## Ge3MoSe2O6 in P-6m2
ML-r2SCAN+rVV10 results
bulk modulus divided by modulus of rigidity: 1.76